Estimated by a model fitted to DFT

We ran surrogate r2SCAN on As(O) diffusing via V(O) in the +1 charge state in TiO2 (rutile) and found that its migration barrier is 1.86 eV.
When migration of interstitial tellurium in YOF [R-3m] (rhombohedral, charge +2) is calculated with ML-predicted r2SCAN, the migration barrier is 1.72 eV.
When Br in interstitial configuration, q = -1 in GaSb [F-43m] (zinc-blende) is calculated with estimated r2SCAN, the migration barrier is 0.98 eV.
We ran surrogate DFT-HSE06 on interstitial vanadium diffusion in zinc-blende cadmium(II) telluride (neutral) and found that its migration barrier is 0.75 eV.
When diffusing Ta interstitials in the +3 charge state in ZnS [F-43m] (zinc-blende) is calculated with surrogate HSE06, the long-range migration barrier is 1.43 eV.
When Ru on interstitial sites with charge +2 in BAs (zinc-blende) is calculated with ML-estimated r2SCAN, the migration barrier is 2.12 eV.
We ran surrogate r2SCAN on Br(Ta) diffusing via V(Ta) in TaN [P-6m2] (WC-type) and found that its kinetic barrier to long-range diffusion is 3.68 eV.
When vanadium migration by the interstitial mechanism in ZrO2 [P21/c] (monoclinic, charge 0) is calculated with ML-estimated DFT-r2SCAN, the migration barrier is 2.57 eV.
When As_O bound to a nearest-neighbour O vacancy in the +1 charge state in litharge-type SnO is calculated with ML-r2SCAN, the energy barrier for diffusion (excluding formation) is 1.65 eV.
We ran surrogate r2SCAN on migration of interstitial Ga in ZnTe [F-43m] (zinc-blende, charge +1) and found that its energy barrier for diffusion (excluding formation) is 0.99 eV.
We ran ML-HSE06 on interstitial iron diffusion in LiTaO3 [R3c] (rhombohedral, charge +3) and found that its long-range migration barrier is 2.27 eV.
When Ta substituting Al and migrating via a Al vacancy in charge state -1 in zinc-blende AlAs is calculated with ML-predicted HSE06, the migration enthalpy is 2.02 eV.